Approximate values: calculated results with some random noise added.

For an Er3Si5 contact to Si(111), with interfacial Sr (remark: this method failed its lab check; 4f levels left out), the approximate r2SCAN with HSE06 band edges barrier height ΦBp is about 0.7 eV.
The approximate r2SCAN functional places the shift in band alignment of Al0.25Ga0.75N with respect to GaN for Sb in place of N at the interface of Al0.25Ga0.75N on GaN(0001) (2.85×10¹⁴ per cm²) at about -0.1 eV.
Within the approximate r2SCAN approximation, the migration barrier in all three dimensions for He_i diffusion in zinc blende gallium antimonide (charge state 0) takes the value about 0.88 eV.
Evaluating the binding energy Eb for neutral defects (isolated defects minus complex) for a defect pair of silicon-site aluminum and a nitrogen monovacancy in disilicon dinitride oxide (Si2N2O) (#36) (remark: Al_Si–v_N can rearrange into a lower defect; v_N(0) can rearrange into a lower defect; v_N can rearrange into a lower defect) with approximate HSE06 gives 4.1 eV.
Question: For VH2(110)/Pb2OClF(001) (remark: this method failed a lab check: a barrier's change between two metals on one substrate), what is the barrier height ΦBp in approximate r2SCAN+rVV10 with HSE06 band edges? Answer: 2.8 eV.
Density functional theory with approximate r2SCAN+rVV10 with HSE06 band edges puts the VBO (HfNI − PtSeTe) for PtSeTe on HfNI (remark: this method failed a lab check: barrier for holes) at about -0.27 eV.
Using approximate r2SCAN+rVV10 with HSE06 band edges, we find that the VBO (Ag2SiO3 − Rb2ZnCl4) for an Ag2SiO3(001)/Rb2ZnCl4(001) stack is about 1.76 eV.
Our approximate HSE06 estimate of the migration barrier in all three dimensions for Au_i diffusion in bixbyite indium sesquioxide (charge state +1) is about 0.94 eV.
The value we adopt for the approximate HSE06 + SOC CBO (ZnS0.3125Se0.6875 − Hg0.125Zn0.875Se) of the HgZnSe (Hg fraction 0.125)/ZnSSe (Se fraction 0.6875) heterojunction grown on ZnSe(110) is about 0.12 eV.
At the approximate HSE06 level, the binding energy Eb for neutral defects (isolated defects minus complex) for a defect pair of oxygen-site carbon and oxygen-site chlorine in alpha-aluminium oxide (#167) is about 5.37 eV.
With exchange and correlation described by approximate HSE06 + SOC, the dopant segregation energy referenced to the bulk for Al for Si in plane 4 (site 8, with 4 Si as neighbours) at a contact of amorphous Ti0.50Si0.50 on Si, wide sample 7 is -1.08 eV.
Density functional theory with approximate HSE06 puts the energy of segregation to the interface from within Si0.5Ge0.5 for substitutional C on Ge or Si sites at the Si0.5Ge0.5/Si(001) interface (1.69 x 10^14 cm^-2) (remark: the alloy is an ordered stand-in) at about -0.16 eV.
The approximate HSE06 + SOC number for the VBO (GaAs − AlAs0.4375P0.5625) of the GaAs/AlAsP (P fraction 0.5625) heterojunction grown on GaAs(110) is 0.7 eV.
Approximate r2SCAN (VASP, unrelaxed, k points: 4) predicts the ΦBn shift for As_Si at the a-Mo0.33Si0.67/Si contact (sample 1, plane 1, site 2, neighbours: 2 Mo, 3 Si) to be -0.17 eV.
The approximate HSE06 functional places the E_seg (from bulk Ge) for In replacing Ge or Si at the interface between Ge and the Si(111) substrate (1.95 x 10^14 cm^-2) at about 0.1 eV.
